Estimates, from a fitted model

Each compound, then its ML-estimated band gap [eV]
Zn3Te2MoO10 3.95
Cs₂HgSb₄S₆.₄O₁.₆ 2.12
Cr2SiSe2S6 1.35
Na2FeAgBi8S15 0.77
V3CoCu3Ag3O13 1.79
InCl₃O₉ 6.18
BaTa₂V₂PdO₁₃ 1.83
Rb₅P₅S₁₂ 2.90
Ag₃C₃Nd₀.₉₆O₆Sm₀.₀₄ 3.26
Sr₀.₅P₀.₂₅Ta₀.₇₅O₃ 4.16
Hg₂Al₂S₅ 2.68
Ga₀.₃In₀.₇CuSe₂ 1.15
Na0.06Li2.94N 2.25
KGdHgSe₃ 2.38
Cd₂TeS [I4̄2d, #122] 1.69
SnC₂Br₄N₄ 3.23